Predictions of a model fitted to DFT for materials that may not exist:

We ran ML-r²SCAN on cubic ZrZn (space group Pm-3m, cubic) and found that its wavelength at the reflectance minimum is 462 nm.
We ran ML-r²SCAN on HfTcCu (space group P4/nmm) and found that its wavelength at the reflectance minimum is 529 nm.
When tetragonal Ir4Zn2GaAl (space group P4mm, tetragonal) is calculated with ML-r²SCAN, the wavelength at the reflectance minimum is 646 nm.
We ran ML-r²SCAN on cubic ScAu2Ga (space group Fm-3m, cubic) and found that its wavelength at the reflectance minimum is 428 nm.
We ran ML-r²SCAN on cubic ScZrRhIr (space group F-43m, cubic) and found that its wavelength at the reflectance minimum is 469 nm.
We ran ML-r²SCAN on Sc6CoB6Ru2 (space group C2/m) and found that its wavelength at the reflectance minimum is 567 nm.
We ran ML-r²SCAN on tetragonal Zr5SnRu4 (space group P4/mmm, tetragonal) and found that its wavelength at the reflectance minimum is 460 nm.
When UHfGa4 (space group Immm) is calculated with ML-r²SCAN, the wavelength at the reflectance minimum is 491 nm.
We ran ML-r²SCAN on orthorhombic La2RhSn (space group Cmcm, orthorhombic) and found that its wavelength at the reflectance minimum is 492 nm.
We ran ML-r²SCAN on triclinic Ag3Au4Zn4 (space group P-1, triclinic) and found that its wavelength at the reflectance minimum is 446 nm.
When tetragonal AgPdTe2 (space group P4/mmm, tetragonal) is calculated with ML-r²SCAN, the wavelength at the reflectance minimum is 433 nm.
We ran ML-r²SCAN on tetragonal LaNiRhGaP (space group P4/nmm, tetragonal) and found that its wavelength at the reflectance minimum is 520 nm.
When tetragonal TiTa2Hf5 (space group I4/mmm, tetragonal) is calculated with ML-r²SCAN, the wavelength at the reflectance minimum is 487 nm.
We ran ML-r²SCAN on tetragonal MnPd6Cu (space group P4/mmm, tetragonal) and found that its wavelength at the reflectance minimum is 522 nm.
We ran ML-r²SCAN on tetragonal Y3RhAgAuIn3 (space group P-4m2, tetragonal) and found that its wavelength at the reflectance minimum is 462 nm.
We ran ML-r²SCAN on ZrMoSe (space group P4/nmm) and found that its wavelength at the reflectance minimum is 532 nm.